# Predictions of a model fitted to DFT for known or invented materials

At the ML-r2SCAN with HSE06's shift level, Si0.66Mg0.34O0.762N0.599 glass (remark: a learned potential made the glass; this method failed a lab check) shows a predicted Tauc gap of 5.1 eV.
According to ML-r²SCAN, KAgPtF6 (P312) has an electron effective mass of 9 electron masses.